Note: every value here is a machine-learned estimate of the named method's result; none was calculated or measured. Some random noise has been added.

Going by ML-predicted HSE06, the stepwise interstitial binding energy for interstitial Nb held at a single Ge2V defect in Si (Fd-3m) (remark: all defects neutral) should be about 3.2 eV.
The ML-predicted HSE06 result for the capture energy (drop in energy on adding one neutral interstitial to the neutral cluster) of interstitial Cr trapped by a single Sn3V defect in silicon is 1.9 eV.
The ML-predicted HSE06 number for the incremental binding energy (separate cluster and interstitial minus the combined complex, all neutral) of the Cu interstitial held at the dopant-decorated vacancy N3V in silicon is 2.0 eV.
Method: ML-predicted HSE06; property: trap binding energy (last interstitial only, all species neutral, positive if trapped); structure: a vacancy with one Mg on neighbouring lattice sites in germanium with an extra Ru atom between lattice sites attached; value: 3.0 eV.
The ML-predicted HSE06 prediction for the attachment energy (one extra neutral interstitial joining a neutral cluster, positive if bound) of one Al atom in an interstitial position held at a dopant-vacancy complex of composition TeV in silicon is 5.0 eV.
We consider the vacancy-dopant cluster Ga2BV in germanium, for which the ML-predicted HSE06 total binding energy (neutral cluster relative to all its separate neutral parts, positive if bound) is 1.10 eV.
When the Li interstitial and substitutional Mn on the Ge site side by side in germanium is treated with ML-predicted HSE06, the defect binding energy (pair and separate parts all uncharged, positive means bound) is 1.5 eV.
As for Ti at an interstitial site as a nearest neighbour of substitutional Cd on the Si site in silicon, the binding energy (drop in energy from two distant neutral defects to one neutral pair) with ML-predicted HSE06 comes out at 1.62 eV.
Result for H at an interstitial site attached to the dopant-decorated vacancy S4V in Ge (Fd-3m), ML-predicted HSE06 level, sequential binding energy (energy with which the preformed neutral cluster holds one further neutral interstitial): 1.64 eV.
With exchange and correlation described by ML-predicted HSE06, the binding energy (neutral pair relative to its separate neutral parts, positive if bound) for one Ag atom in an interstitial position and the P_Ge substitutional defect in adjacent positions in the Ge (Fd-3m) lattice is about 0.06 eV.
Note that the ML-predicted HSE06 interstitial trapping energy (energy before capture minus energy after, neutral charge states throughout) for a single C interstitial added to a cluster of three Mg substituted next to a vacancy in silicon is 2.7 eV.
Turning to a pair of adjacent defects in SiGe, ordered as zinc blende (the real alloy is random) comprising the Ca-on-Si substitution and a single C interstitial, the ML-predicted HSE06 binding energy (energy released when two neutral defects form a neutral pair) amounts to 1.5 eV.
